Surrogate-model predictions

According to estimated r²SCAN+rVV10, a film of platinum silicide (101) on platinum(110) has an ideal work of separation of 4.19 J/m^2. At the estimated r²SCAN+rVV10 level, a film of Mo₃Te₄(01-12) on PdCoO₂(0001) shows an ideal work of separation of 1.9 J/m^2. At the estimated r²SCAN+rVV10 level, a film of indium phosphide (110) on potassium hexachlorostannate (100) shows an ideal work of separation of 0.27 J/m^2. At the estimated r²SCAN+rVV10 level, a film of vanadium phosphide (10-10) on nickel monoboride (010) shows an ideal work of separation of 2.29 J/m^2. At the estimated r²SCAN+rVV10 level, a film of barium bromide (100) on rubidium iodide (100) shows an ideal work of separation of 0.32 J/m^2. According to estimated r²SCAN+rVV10, a film of zirconium nitride (100) on chromium dioxide (100) has an ideal work of separation of 3.25 J/m^2. At the estimated r²SCAN+rVV10 level, a film of Hf₃Ge(110) on gadolinium orthogallate (001) (remark: this method failed a lab check: work of separation) shows an ideal work of separation of 3.24 J/m^2. According to estimated r²SCAN+rVV10, Cmcm YSi(001) on Pna21 MgGeN2(010) (remark: this method failed a lab check: work of separation) has an ideal work of separation of 1.88 J/m^2. At the estimated r²SCAN+rVV10 level, Fm-3m NdTe(100) on Fm-3m SrS(100) (remark: this method failed a lab check: work of separation) shows an ideal work of separation of 0.88 J/m^2. According to estimated r²SCAN+rVV10, a film of silica(101) [P4₁2₁2] on hafnium diselenide (0001) has an ideal work of separation of 1.15 J/m^2. According to estimated r²SCAN+rVV10, N-terminated Ti₃AlN(111) (antiperovskite structure) with a cerium(111) overlayer (remark: this method has passed no lab check, and failed one on pairs that react) has an ideal work of separation of 3 J/m^2. At the estimated r²SCAN+rVV10 level, a film of lead selenide (100) on rhombohedral gallium oxide (10-11) shows an ideal work of separation of 1.14 J/m^2. According to estimated r²SCAN+rVV10, P63/mmc Zr(10-10) on Immm Na2PtO2(011) (remark: this method failed a lab check: work of separation) has an ideal work of separation of 2.1 J/m^2. According to estimated r²SCAN+rVV10, a film of silver aluminum selenide (101) on cadmium tin phosphide (101) has an ideal work of separation of 0.84 J/m^2. At the estimated r²SCAN+rVV10 level, a film of indium bismuthide (001) on ZrMo₂(100) shows an ideal work of separation of 2.51 J/m^2. According to estimated r²SCAN+rVV10, Pa-3 PdAs2(100) on P63/mmc Tm(10-11) has an ideal work of separation of 3.35 J/m^2.